Sr3La2Lu2O9 [P1] by ML-r²SCAN → static dielectric constant 22.3
Ba2Mg(OH)6 [P2_1/c] by ML-r2SCAN+U and HSE06 → static dielectric constant 13.5
CuCd2InSe4 [I-42m] by ML-r2SCAN and r2SCAN+rVV10 → static dielectric constant 11.8
SrCaVF6 [P-31c] by ML-r2SCAN+U and HSE06 → static dielectric constant 6.10
K2Pd3O4 [Immm] by ML-r²SCAN → static dielectric constant 9.4
SbI2Cl [Pnma] by ML-r2SCAN+rVV10 → static dielectric constant 25.2
Al5Sb4P [P31m] by ML-PBEsol+U → static dielectric constant 11.8
B3I3N2F2 [P6_3/mcm] by ML-r2SCAN and r2SCAN+rVV10 → static dielectric constant 5.22
Ba7La2Sn22O29 [P-1] by ML-r²SCAN → static dielectric constant 16.5
Cu2ZnSiSe3O [Cm] by ML-r²SCAN → static dielectric constant 10.7
ZnSc2O4 [Fd-3m] by ML-r²SCAN → static dielectric constant 16.4
NbBrF6 [P2_1] by ML-r2SCAN and r2SCAN+rVV10 → static dielectric constant 6.40
InBi3Te3WO16 [P2_1] by ML-r2SCAN+U and HSE06 → static dielectric constant 31.7
YPSe3 [P2_1/c] by ML-r2SCAN and r2SCAN+rVV10 → static dielectric constant 14.5
Sr4Zn6Tc15O40 [R3c] by ML-r²SCAN → static dielectric constant 19.4
Mn2BeZnGa8Se16 [Cmc2_1] by ML-r²SCAN → static dielectric constant 9.8
ZrIr2Pb5F22 [P3_121] by ML-r²SCAN → static dielectric constant 18.4
La3ScIn4O12 [R-3] by ML-r²SCAN → static dielectric constant 21.0
K2Se3 [Cmc21] by ML-r2SCAN and r2SCAN+rVV10 → static dielectric constant 8.4
Ni2MnGeO6 [R3] by ML-r2SCAN+U and HSE06 → static dielectric constant 12.6
KNa2ErF6 [C2] by ML-r2SCAN+rVV10 → static dielectric constant 5.87
Tl2Sn2Te5 [C2/c] by ML-r2SCAN and r2SCAN+rVV10 → static dielectric constant 29.3
MgZn3Si4P8 [Cc] by ML-HSEsol → static dielectric constant 10.4
SnSiSe4 [C2] by ML-r2SCAN and r2SCAN+rVV10 → static dielectric constant 9.7